Surrogate-model predictions

Crystal & Symmetry & System & Functional & Result \\
\hline
α-Al2O3 & - & nearest-neighbor pair of substitutional Se on the O sublattice and C on the Al site & surrogate HSE06 & energy released by the reaction C_Al(-3) + Se_O(0) + 2 e⁻ → C_Al–Se_O(-5) 3.44 eV \\
monoclinic HfO2 & - & Ta atom occupying a Hf site paired with a Ni_i interstitial & surrogate HSE06 & binding energy in the neutral charge state 0.41 eV \\
wurtzite ZnO & P63mc & extra Ni atom between lattice sites and a single S atom replacing O on neighbouring sites & ML-estimated HSE06 & neutral-state association energy 0.15 eV \\
wurtzite AlN & - & nearest-neighbor pair of an extra, interstitial carbon atom and indium in place of one aluminum atom & estimated HSE06 & binding energy (positive if they attract) (In_Al(0) + C_i(-2) → In_Al–C_i(-2)) 0.27 eV \\
crystalline InGaZnO4, with Ga and Zn ordered in rows & - & Li_Zn-Re_Zn complex & ML-estimated HSE06 & binding energy (positive if they attract) (Li_Zn(-1) + Re_Zn(+3) → Li_Zn–Re_Zn(+2)) 1.17 eV \\
bixbyite In2O3 & - & single Lu atom replacing In as a nearest neighbour of a vacant In site & estimated HSE06 & binding energy (positive if they attract) (between neutral defects) 0.27 eV \\
4H-SiC & - & Cl on the C sublattice in the first coordination shell of an interstitial Cl atom & ML-HSE06 & binding energy (positive if they attract) (Fermi level at mid-gap) 0.76 eV \\
β-Ga2O3 & - & interstitial K in the first coordination shell of a single Ga interstitial & ML-HSE06 & charge-neutral pair binding energy -0.17 eV \\
zinc-blende GaAs & - & nearest-neighbor pair of selenium on the arsenic site and an Al_Ga substitution & estimated HSE06 & binding energy (positive if they attract) (Al_Ga(0) + Se_As(+1) → Al_Ga–Se_As(+1)) 0.03 eV \\
alpha-GaN & - & nearest-neighbor pair of a Ga_i interstitial and a Ga atom at an interstitial site & ML-predicted HSE06 & E_B (neutral) 1.37 eV \\
cubic ZnS & - & single Cu interstitial adjacent to a single Fe interstitial & ML-predicted HSE06 & pair binding energy (Cu_i(+1) + Fe_i(0) → Cu_i–Fe_i(+1)) 0.38 eV \\